{"compound": "ZrAuIn", "space_group": "P-62c", "method": "ML-r2SCAN", "r.m.s. Fermi speed [×10⁵ m/s]": 1.97}
{"compound": "SrPtNiH4", "space_group": "Ama2", "method": "ML-r2SCAN", "polaron-renormalized electron effective mass [m_e]": 0.83}
{"compound": "P4/mmm FePd(001) on R-3m Bi(01-15)", "method": "ML-r2SCAN+rVV10", "shortest interatomic distance across the interface [Å]": 2.75}
{"compound": "AgAlI4", "space_group": "Pnma", "method": "ML-r2SCAN+rVV10", "energy separation between the two highest valence bands [eV]": 0.004}